Estimated by a model fitted to DFT

compound	theory	remark	result
Bi (0001) covered by PrH2 (110)	ML-estimated r2SCAN+rVV10	-	work of interfacial separation 1 J/m^2
Nd2O2Te (103) covered by Zr3AlN (021)	ML-estimated r2SCAN+rVV10	this method failed a lab check: work of separation	work of interfacial separation 1.6 J/m^2
PtTe2 (0001) covered by YSi (001)	ML-estimated r2SCAN+rVV10	-	work of interfacial separation 1 J/m^2
LaGa2 (10-12) covered by Co2B (101)	ML-estimated r2SCAN+rVV10	-	work of interfacial separation 2.8 J/m^2
P4/nmm LaSF(101) on C2/c Ba2ZnO3(001)	ML-estimated r2SCAN+rVV10	-	work of interfacial separation 1 J/m^2
K (110) coating on HfSiO4 (101) (zircon type)	ML-estimated r2SCAN+rVV10	this method failed a lab check: a work of adhesion's change between two substrates	work of separation (WoS) 0.9 J/m^2
Pnma MoGe2(001) on P42/mnm CoF2(100)	ML-estimated r2SCAN+rVV10	this method failed a lab check: work of separation	work of interfacial separation 1 J/m^2
WC (10-11) covered by In (101)	ML-estimated r2SCAN+rVV10	-	work of interfacial separation 2.5 J/m^2
MgGeO3 (110) covered by NiB (010)	ML-estimated r2SCAN+rVV10	this method failed a lab check: work of separation	work of interfacial separation 0.7 J/m^2
TiAl (101) covered by BaNb7O9 (001)	ML-estimated r2SCAN+rVV10	-	work of interfacial separation 1.6 J/m^2
BAsO4 (100) covered by NiB (010)	ML-estimated r2SCAN+rVV10	this method failed a lab check: work of separation	work of interfacial separation 0.5 J/m^2
TaRuSb (100) covered by AgLaOS (001)	ML-estimated r2SCAN+rVV10	-	work of interfacial separation 2 J/m^2
HoRh (111) covered by ZrRh3 (111)	ML-estimated r2SCAN+rVV10	-	work of interfacial separation 3.6 J/m^2
CuTe (001) covered by Ru (10-10)	ML-estimated r2SCAN+rVV10	-	work of interfacial separation 2 J/m^2
Cd (10-10) covered by Ta3B2 (100)	ML-estimated r2SCAN+rVV10	-	work of interfacial separation 2.5 J/m^2
RbDyO2 (10-14) covered by ZrRu (111)	ML-estimated r2SCAN+rVV10	this method failed a lab check: work of separation	work of interfacial separation 1.6 J/m^2
Ir2Si (010) covered by BaAg5 (11-21)	ML-estimated r2SCAN+rVV10	-	work of interfacial separation 2.4 J/m^2
CrBr3 (0001) covered by Co2Al9 (101)	ML-estimated r2SCAN+rVV10	this method failed a lab check: work of separation	work of interfacial separation 0.4 J/m^2
Ho2O2Se (01-11) covered by tetragonal MoO2 (101)	ML-estimated r2SCAN+rVV10	this method failed a lab check: work of separation	work of interfacial separation 1.4 J/m^2
Pa-3 ZnSe2(110) on P42/mnm GeO2(110)	ML-estimated r2SCAN+rVV10	-	work of interfacial separation 1 J/m^2
Pm-3m VRh3(110) on C2/c Nb2O5(100)	ML-estimated r2SCAN+rVV10	this method failed a lab check: work of separation	work of interfacial separation 2.3 J/m^2
AgI (110) covered by GaAs (110)	ML-estimated r2SCAN+rVV10	-	work of interfacial separation 0.4 J/m^2
CuAlSe2 (101) covered by TlF3 (101)	ML-estimated r2SCAN+rVV10	-	work of interfacial separation 1.4 J/m^2
Bi2Se3 (0001) covered by ScGe (010)	ML-estimated r2SCAN+rVV10	this method failed a lab check: work of separation	work of interfacial separation 1 J/m^2
FePt (001) covered by Nb2AlC (10-10)	ML-estimated r2SCAN+rVV10	-	work of interfacial separation 3 J/m^2
SrAl4O7 (100) covered by HfSe3 (001)	ML-estimated r2SCAN+rVV10	-	work of interfacial separation 0.3 J/m^2
Fm-3m Au(100) on Pm-3m YZn(110)	ML-estimated r2SCAN+rVV10	-	work of interfacial separation 3.3 J/m^2
ZnSe (110) covered by Sr2NBr (0001)	ML-estimated r2SCAN+rVV10	-	work of interfacial separation 0.4 J/m^2
Mn3Ga (001) covered by Y2BiO2 (001)	ML-estimated r2SCAN+rVV10	-	work of interfacial separation 2.6 J/m^2
YB12 (110) covered by HfSi (110)	ML-estimated r2SCAN+rVV10	-	work of interfacial separation 4 J/m^2
rhombohedral MoS2 (0001) covered by ZrC (100)	ML-estimated r2SCAN+rVV10	this method failed a lab check: work of separation	work of interfacial separation 0.6 J/m^2
I41/amd Mo2N(101) on Fm-3m Rh(111)	ML-estimated r2SCAN+rVV10	-	work of interfacial separation 5 J/m^2